Properties predicted by machine learning for real and hypothetical materials (not first-principles results).

| crystal | space group | theory | electronic part of the relative permittivity (ε_el) |
|---|---|---|---|
| Sc3Al3C2O5 | P63/mmc | ML-r2SCAN | 6.14 |